Estimates, from a fitted model

Columns: ML-estimated lattice constant a [nm]; ML-estimated bulk modulus [GPa]; ML-estimated Young's modulus E [GPa]; ML-estimated melting point [kelvin]
CeGe2Ir3 (P6/mmm), 0.5662 185 236 2099
BaTbCoO₄ (I4/mmm), 0.4060 122 156 1862
Li₆MnBr₈ (Fm3̄m), 0.937 26.1 33.1 777
Sr2ErBiO6 (Fm-3m), 0.747 131 168 2244
NdMn₄Ge₈ (I4/mmm), 0.5957 99 157 1234
Ca₂YbTaO₆ (Fm3̄m), 0.759 148 203 2546
GaAsF₆ (R3̄), 0.632 17.2 38.1 569
KPd3O4 (Pm-3n), 0.6280 152 130 1422
Co₀.₃₂Ni₀.₆₈Sb₃ (Im3̄), 0.888 90 118 943
KTbTe₂ (R3̄m), 0.4484 29.6 44.9 1574
KBiF₄ (I4₁/a), 0.5510 39.7 47.0 929
Cs₂HZn(CGe)₆ (Fm3̄m), 1.034 37.9 55 992
RbAuCl₃ (I4/mmm), 0.730 17.4 19.5 680
CdAg₂SnTe₄ (I4̄2m), 0.640 39.4 37.3 909
Hf6RhS2 (P-62m), 0.743 145 180 2253
EuIrP (P2₁3), 0.5714 116 120 1861